A fitted model's guesses for possibly hypothetical materials (not first-principles results).

ML-r2SCAN+rVV10 run on RaMn2As2 (I4/mmm) finished: estimated energy gap = 0.63 eV
ML-DFT-r2SCAN run on orthorhombic NiNbAs (Pnma) (remark: without LO-TO splitting) finished: highest phonon wavenumber at q = 0 (without LO–TO splitting) = 293 cm^-1
ML-r2SCAN with HSE06 band edges run on YGa2 on InGaAs2(001) (remark: this method failed a lab check) finished: Schottky barrier to the conduction band = -0.28 eV
ML-r2SCAN+rVV10 with HSE06 band edges run on rhombohedral Al2O3(0001)/monoclinic SrAl4O7(110) heterostructure finished: VBO (Al2O3 − SrAl4O7) = -0.51 eV
ML-HSE06, on the structure from r2SCAN run on trigonal Rb8Li8Ge3PbO16 (P3) finished: high-frequency dielectric constant = 2.82
ML-DFT-r2SCAN run on tetragonal Zn4Rh5V (P4/mmm) finished: plasma energy ħω_p = 4.21 eV
ML-DFT-r2SCAN run on orthorhombic RuAgKO4 (P2_12_12_1), at a temperature of 300 K finished: isotopically pure κph = 0.71 W m⁻¹ K⁻¹
ML-DFT-r2SCAN run on Na3AlF6 (P21/c), at 300 K finished: isotopically pure κph = 1.50 W m⁻¹ K⁻¹